crystal  symmetry  case  functional  remark  result
BaPd2Ge2(107)  #139  -  ML-r²SCAN  -  surface energy 0.76 J/m2
TiFe3(100)  #221  -  ML-r²SCAN  -  surface energy 2.35 J/m2
Ti6Ni5Pt  P4332  -  ML-r²SCAN  -  estimated band gap 0.00 eV
Sr3TiIr2O9  P63/mmc  (10-10) surface  ML-r²SCAN  -  adsorption energy of CO by r2SCAN -1.92 eV
Lu(OH)F2  #141  -  ML-HSE06  -  estimated band gap 7.48 eV
Hf2Ta2W4C3F3  P4/mmm  -  ML-PBEsol  -  energy of formation -1.12 eV/atom
Mg2Ga2O5  #5  -  ML-r²SCAN  -  mean electron mass 0.33 m_e
Sr2CaCl6  #136  -  ML-r2SCAN+rVV10  -  bulk modulus 31.3 GPa
Nb(110) on SrF2(110) (fluorite structure)  -  -  ML-r2SCAN+rVV10 with HSE06 band edges  -  electron barrier 2.54 eV
IrSb3 (110) contacted by YB2 (11-20)  -  -  ML-r2SCAN+rVV10 with HSE06 band edges  this method failed a lab check  electron barrier 0.68 eV
GaNbWO6(100)  #14  from the bulk band edges  ML-r²SCAN  -  ionization energy 5.58 eV
glassy Ge0.7Ta0.3O2.15  -  -  ML-r2SCAN+rVV10  a learned potential made the glass  density 4.98 g/cm³
solid solution of palladium in tantalum at a temperature of 500 K  -  -  ML-r²SCAN  -  free energy of segregation to grain boundaries -0.55 eV
Sc3MgCd4  #229  -  ML-r²SCAN  -  estimated band gap 0.00 eV
glassy Si-H-C (23 at.% H and 22 at.% C, balance Si, density 2.187 g/cm³)  -  -  ML-r²SCAN  a learned potential made the glass  static dielectric constant 12.4
AgCoF6  #14  calculated at 300 K  ML-r2SCAN+U  -  isotopically pure lattice thermal conductivity 4.2 W/(m K)